formula & functional & ideal work of separation (unrelaxed) [J/m²] \\
\hline
monolayer bismuth oxyiodide on a silver(110) electrode & ML-r2SCAN+rVV10 & 0.52 \\
monolayer zirconium diselenide on a CuZn(110) electrode & ML-r2SCAN+rVV10 & 0.69 \\
monolayer α-In2Se3 (tetrahedral In down) on Pd(100) & ML-r2SCAN+rVV10 & 1.85 \\
monolayer bismuth oxybromide on an yttrium(0001) electrode & ML-r2SCAN+rVV10 & 1.71 \\
monolayer h-BN on TiS2 & ML-r2SCAN+rVV10 & 0.27 \\
monolayer h-BN on a zirconium silicon selenide electrode & ML-r2SCAN+rVV10 & 0.27 \\
monolayer PtSe2 on Os(10-10) & ML-r2SCAN+rVV10 & 2.44 \\
monolayer MoSSe (S side down) on an aluminum(111) electrode & ML-r2SCAN+rVV10 & 0.47 \\
monolayer bismuth telluride on a vanadium ditelluride electrode & ML-r2SCAN+rVV10 & 0.26 \\
monolayer molybdenum ditelluride on a HfSiS electrode & ML-r2SCAN+rVV10 & 0.32 \\
monolayer ZrS3 on Cu(110) & ML-r2SCAN+rVV10 & 1.98 \\
monolayer WSSe (Se side down) on a Td-WTe$_2$ electrode & ML-r2SCAN+rVV10 & 0.27 \\